Output of a DFT surrogate (not first-principles results).

[ML-r2SCAN+rVV10 with HSE06 band edges] Hg₂AgInGe₄Te₁₀ (P2₁, monoclinic), Hg antisite on the In site (remark: further charges may be stable): transition level above valence band (0/-1) = 0.05 eV
[ML-r2SCAN] amorphous W₈Ta₆Te₄₂Se₄₄ (at.%) (remark: a learned potential made the glass): static dielectric constant = 20.5
[ML-r2SCAN with HSE06's shift] amorphous SnO₂-ZrO₂ (molar ratio 58:42) (remark: a learned potential made the glass; this method failed a lab check): predicted Tauc gap = 3.55 eV
[ML-r2SCAN] CoPtAl (Cmcm), (130) surface: adsorption energy of N by r2SCAN = -0.20 eV
[ML-r2SCAN] Ir5Ge7 (I4mm) (remark: without LO-TO splitting): highest zone-center phonon = 280 cm-1
[ML-r2SCAN with HSE06 band edges] nickel monosilicide deposited on F-terminated diamond(110) (remark: this method failed a lab check): electron barrier = 1.02 eV
[ML-r2SCAN] Ti₁₀F₉ (C2/c, monoclinic): bulk modulus = 79 GPa
[ML-r2SCAN] amorphous C₃₉H₄₇N₁Si₁₃ (mass density 2.142 g cm⁻³) (remark: a learned potential made the glass): static dielectric constant = 5.90
[an ML model of a dielectric-dependent hybrid + spin-orbit coupling] interface of β-AlGaO₃ with β-Al₀.₇₅In₀.₅Ga₀.₇₅O₃, strained to β-Al₀.₅In₀.₅GaO₃ (001) (remark: this method failed a lab check): electron barrier from the first layer into the second = -0.66 eV
[ML-r2SCAN+U] Mn₃Ta₂O₈ (P2₁/c, monoclinic), (010)-oriented surface, from the bulk band edges: ionization potential = 5.67 eV
[ML-r2SCAN+rVV10] Ge₂SeS (P2₁/m, monoclinic), (20-1)-oriented surface, from the bulk band edges: ionization potential = 5.04 eV
[ML-r2SCAN] La₂N₃H₃ (Pnma, orthorhombic): predicted band gap = 2.06 eV
[ML-r2SCAN+rVV10] SrAg₅(0001)/magnesium fluoride (100) (remark: this method failed a lab check): work of separation = 0.49 J/m²
[ML-r2SCAN+D3] amorphous Ge₂₂Te₅₇Se₂₁ (at.%) (remark: a learned potential made the glass): formation energy = 0.01 eV/atom
[ML-r2SCAN] ScCoPtIn (F-43m): formation energy = -0.71 eV/atom
[ML-r2SCAN] AlFe3SiPd3Rh2 (R3m): formation energy = -0.43 eV/atom